Estimates, from a fitted model

Columns: ML-estimated elastic constant C11 [GPa]; ML-estimated melting point [K]; ML-estimated formation enthalpy [eV/atom]; ML-estimated Debye characteristic temperature [K]
Ni2ZnGa: 176 1382 -0.39 340
cubic Ni₃Au (Fm3̄m, #225): 224 1488 0.00 320
Mg0.5Cu0.5O: 297 1874 -1.9 570
K₂Na₂PdCl₆: 28.3 669 -1.7 210
LiZnF₃: 136 1024 -2.9 460
TaB₀.₀₉₄C₀.₈₄₆: 587 3427 -0.71 530
NCl: 7.3 173 0.16 140
manganese monofluoride: 111 1361 -2.1 370
YbIr3: 346 2095 -0.50 220
V₀.₉₅Cr₀.₀₅: 242 2043 -0.03 400
CoAsO4: 154 1136 -1.3 410
HfTiV: 140 1683 -0.04 210
La₀.₉₈Ce₀.₀₂: 40.5 1153 -0.02 140
SrNi₃Br₈: 51 916 -1.1 150
CoMoNb: 347 1829 -0.12 390
hexagonal Ta₁.₇₅Mn₁.₂₅ (P6₃/mmc, #194): 331 2125 -0.13 330
La₂Zr₃Mn₆N₅: 251 1996 -1.1 440
Pr₀.₉₄Nd₀.₀₆: 49.3 1162 -0.07 150
Ca₃In₂H₁₂: 67 759 -0.24 380
GdNi4.7Pd0.3: 216 1752 -0.31 370
Rb₀.₁Cs₀.₉H: 22.2 665 -0.29 140
B2Co2LuN: 363 1885 -0.78 450
P₀.₉₄Sn₀.₀₆: 81 831 -0.03 320
Cu5Si3: 202 1065 -0.06 420